Values estimated by a neural network for materials that may not exist (not first-principles results)

ML-r2SCAN predicts that a MgAg/AlGaAs₂(001) Schottky contact has an interfacial energy σ of 0.46 J/m2.
ML-r2SCAN+rVV10 gives the monolayer MoTe₂/In(101) interface a work of adhesion W_adh for rigid separation of 0.45 J/m2.
ML-r2SCAN+rVV10 predicts that a W(110) (Im3̄m)/orthorhombic ScAlO₃(001) junction (remark: this method failed a lab check) has a W_sep of 2.20 J/m2.
ML-r2SCAN+rVV10 with HSE06 band edges predicts that a gallium-on-tellurium substitution (GaTe) in AlInAg₂Te₄ in I4̄ (optimal growth conditions for forming the defect) (remark: further charges may be stable) has an energy of defect formation with the Fermi level at the gap centre of 2.34 eV.
ML-r2SCAN gives Rb3PuNb2O8 in P-3m1 a predicted VBM–CBM gap of 1.01 eV.
ML-r2SCAN with HSE06's shift predicts that 60.7Nb₂O₅-29.1SiO₂-10.3Na₂O glass (mol%) (remark: a learned potential made the glass; this method failed a lab check) has a predicted band gap energy by the Tauc method of 4.28 eV.
ML-r2SCAN predicts that AgAuSc₂ in P3m1 has a shear modulus of 31.5 GPa.
ML-r2SCAN+rVV10 with HSE06 band edges gives monolayer WSSe (S side down) on HfTe2 (remark: this method failed a lab check) a Schottky barrier Φn of 0.84 eV.
ML-r2SCAN gives a (210) slab of SnCoZr₂ in Fm3̄m a surface energy per unit area of 1.51 J/m2.
ML-r2SCAN+rVV10 predicts that Si₁₁H₁₁F₃N₂O₃S in P1̄ has a mh of 4.7 m₀.
ML-HSE06 on a learned potential's paths gives W migration by the vacancy mechanism in LiWIn26P26 in Cm (path: the easiest) a migration energy of 2.49 eV.
ML-r2SCAN+rVV10 with HSE06 band edges gives cubic LaPb₃(111)/orthorhombic BaMgF₄(010) (remark: this method failed a lab check) a Schottky barrier Φn of 2.12 eV.
ML-r2SCAN+rVV10 with HSE06 band edges gives P2/c GdTaO4(010) on Fm-3m Li2O(111) (remark: 4f levels left out) a valence band lineup (GdTaO₄ measured from Li₂O) of -2.48 eV.
ML-r2SCAN+rVV10 gives SnPbCa₂Po₃Se in Pmmm a formation enthalpy of -1.04 eV atom⁻¹.
ML-r2SCAN with HSE06 band edges predicts that a Cr₃Ge/Ga₂AsP(001) Schottky contact (remark: this method failed a lab check) has a Schottky barrier Φn of 1.08 eV.
ML-r2SCAN gives Ga₂RhZr₂ in P4/mbm a predicted VBM–CBM gap of 0.00 eV.